ML estimates for real and hypothetical materials (not simulated directly)

Formula & Space group & Case & Method & Remark & Result \\
\hline
Rb$_6$Li$_2$Cu$_4$Te$_3$S$_3$ & Amm2, No. 38 & point defect V$_\text{Te}$, in the growth that favours it most & ML-r2SCAN with HSE06 band edges & further charges may be stable & defect formation energy at mid-gap 2.40 eV \\
Zn$_3$Mn$_3$O$_8$ & C2/m, No. 12 & pair of Mn_Zn and Zn_Mn antisite defects, charge: 0 & ML-r2SCAN & - & energy required to interchange two atoms on nearby lattice sites 0.69 eV \\
junction between Zn$_{0.625}$Mg$_{0.375}$Se$_{0.6875}$Te$_{0.3125}$ and InP, strained to ZnTe (001) & - & - & ML-HSE06 + SOC & this method failed a lab check & band offset CBM(InP) − CBM(Zn$_{0.625}$Mg$_{0.375}$Se$_{0.6875}$Te$_{0.3125}$) -0.60 eV \\
Ir$_2$Si contact to InGaP$_2$(001) & - & - & ML-r2SCAN & - & interfacial energy per unit area (γ$_{int}$) 0.73 J/m² \\